## Pb$_{2}$Ga$_{2}$S$_{5}$ in Pbca, vacant lead site, at the allowed chemical potentials that minimize its formation energy
ML-r²SCAN+rVV10 with HSE06 band edges results
remark: further charges may be stable
defect formation energy E^f for a mid-gap Fermi level: 0.28 eV

## BaPd2S4 in P21/m, N on S's site, in the growth that favours it most
ML-r²SCAN with HSE06 band edges results
remark: further charges may be stable
defect formation energy E^f for a mid-gap Fermi level: 3.03 eV

## Hf$_{7}$ZrO$_{16}$ in P1, iron substitutional on zirconium, at the allowed chemical potentials that minimize its formation energy
ML-r²SCAN with HSE06 band edges results
remark: further charges may be stable
defect formation energy E^f for a mid-gap Fermi level: 0.20 eV

## C$_{6}$H$_{8}$N$_{10}$ in P2$_{1}$/c, carbon interstitial, at the allowed chemical potentials that minimize its formation energy
ML-r²SCAN with HSE06 band edges results
remark: further charges may be stable
defect formation energy E^f for a mid-gap Fermi level: 3.11 eV